Mo4N15Sc12 [P4/mmm, No. 123], neutral nitrogen vacancy (V_N), N-rich regime by ML-r²SCAN -> defect formation energy 1.29 eV
Ba24Mo7O48V [P1, No. 1] by ML-r2SCAN+U -> effective mass (holes) 13.7 m_e
(1 0 0) Na6Se7Si2 surface [C2/c, No. 15], from the bulk band edges by ML-HSE06 -> E_vac − E_VBM 5.17 eV
two-layer TaMn2Te3 slab by ML-r2SCAN+rVV10 (remark: this method failed a lab check) -> work of separation W_sep 0.333 J/m2
Nb2CuSn [P4/mmm] by ML-r²SCAN -> intraband plasma frequency 4.93 eV
SnAl2S4 [I422] by ML-r²SCAN -> electronic part of the relative permittivity at the r²SCAN level 6.79
Pt3Ga–SiGe(100) interface by ML-r2SCAN with HSE06 band edges (remark: this method failed a lab check) -> Ec − EF at the interface 0.84 eV
Ba3MoO9Sc2 [C2/m, No. 12] by ML-r²SCAN -> electron band mass 1.25 m_e